Output of a DFT surrogate for possibly hypothetical materials (not simulated directly).

aluminum nitride (0001) covered by platinum dialuminide | ML-r²SCAN | interfacial energy 2.09 J/m2
ZrIr3 on AlGaN2(10-10) | ML-r²SCAN | interfacial energy 1.69 J/m2
aluminum nitride (101̄0) covered by lanthanum monosulfide | ML-r²SCAN | interfacial energy 1.81 J/m2
gallium phosphide (001) covered by TiGa₃ | ML-r²SCAN | interfacial energy 0.97 J/m2
InGaAs₂(001) covered by YPt₂ | ML-r²SCAN | interfacial energy 0.34 J/m2
AlGaAs₂(110) covered by PtGa₂ | ML-r²SCAN | interfacial energy 0.88 J/m2
β-Ga₂O₃(001) covered by divanadium carbide | ML-r²SCAN | interfacial energy 0.78 J/m2
H-terminated diamond(110) covered by strontium monosilicide | ML-r²SCAN | interfacial energy -0.28 J/m2
cadmium telluride (001) covered by pentatantalum trisilicide | ML-r²SCAN | interfacial energy 1.35 J/m2
Sn on AlN(000-1) | ML-r²SCAN | interfacial energy 1.82 J/m2
AlGaAs₂(001) covered by HfNi₂Si₂ | ML-r²SCAN | interfacial energy 1.07 J/m2
6H-SiC(0001) covered by vanadium digermanide | ML-r²SCAN | interfacial energy 2.05 J/m2
AlGaN₂(101̄0) covered by divanadium carbide | ML-r²SCAN | interfacial energy 1.83 J/m2
AlGaN₂(0001) covered by chromium | ML-r²SCAN | interfacial energy 1.81 J/m2
silicon(110) covered by dicobalt silicide, with interfacial W | ML-r²SCAN | interfacial energy 0.68 J/m2
germanium(110) covered by tungsten diphosphide | ML-r²SCAN | interfacial energy 1.41 J/m2